Neural-network predictions for known or invented materials (not calculations).

Q: What does ML-r2SCAN+rVV10 give for monolayer TiS3 on NbSe2?
A: The unrelaxed work of adhesion is 0.29 J/m^2.

Task: estimate the ML-r2SCAN result for Na3Eu3S2O4 in P-1.
Answer: formation enthalpy -2.35 eV per atom

Task: estimate the ML-r2SCAN with HSE06 band edges result for a Tb_Ba center in Ba3ZnNb2O9 in P-3m1 (in the growth that favours it most) (remark: further charges may be stable).
Answer: defect formation enthalpy with the Fermi energy at midgap 0.20 eV

Task: estimate the ML-r2SCAN+rVV10 result for a (20-21) slab of LiBa2BiSe in P6_3/mmc.
Answer: VBM depth below vacuum 3.32 eV

Q: What does ML-HSE06 give for Ba2MgGe3Bi2O12 in Cmcm?
A: The formation enthalpy is -2.01 eV per atom.

Task: estimate the ML-r2SCAN result for a (10-11) slab of In2Ag2SnHg in P-3.
Answer: WF 4.15 eV

Task: estimate the ML-r2SCAN+rVV10 result for 2L-Ag2BrF(H2O) (remark: this method failed a lab check).
Answer: work of separation W_sep 0.571 J/m^2

Q: What does ML-r2SCAN give for GdAg4BiS5 in P-3m1 (at 300 K)?
A: The lattice thermal conductivity without isotope scattering is 0.56 W/m·K.